crystal, symmetry, system, method, remark, result
(001)-oriented AgNbSi₂ surface, Pnma, -, ML-RPBE, -, ΔE_ads(OH) at the RPBE level 0.07 eV
tetragonal LaOBr(001)/tetragonal CuInTe₂(110) heterojunction, -, -, ML-r2SCAN+rVV10 with HSE06 band edges, -, valence band offset (LaOBr relative to CuInTe₂) -2.80 eV
SnSrS₃, Pnma, -, ML-DFT-r2SCAN, without LO-TO splitting, highest phonon wavenumber at q = 0 (without LO–TO splitting) 340 cm⁻¹
(001)-oriented Ni₁₄GaTa₁₂Li₂Ba surface, C2/m, -, an ML model of the study of adsorption in HSE06 (starting from r2SCAN's structures), -, HSE06-calculated sulfur adsorption energy ΔE_S -1.39 eV
InₓGa₁₋ₓP (x = 0.625)/ZnSe heterojunction on GaAs(001), -, -, ML-HSE06+SOC, this method failed a lab check, conduction band offset (ZnSe relative to In₀.₆₂₅Ga₀.₃₇₅P) 0.12 eV
C2H7O8P2Yb, P-1, -, ML-r2SCAN+rVV10, -, predicted bandgap energy 0.78 eV
a-In₀.₆Sc₀.₄O₁.₅ deposited on 4H-SiC, -, -, ML-r2SCAN with hybrid band edges, a learned potential made the glass; this method failed a lab check, CBO (In₀.₆Sc₀.₄O₁.₅ minus 4H-SiC) -1.54 eV
Ta10V14GaSn7H2, Pmmm, (101) surface, ML-DFT-r2SCAN, -, surface energy per unit area 1.98 J m-2